Estimated by a model fitted to DFT

Compound  Theory  Work of separation per unit area [J/m2]
PtGe2(010) deposited on ZrTe2(0001)  surrogate r2SCAN+rVV10  0.48
P21/m Ir4Si5(001) on Fm-3m Ni(111)  surrogate r2SCAN+rVV10  3.94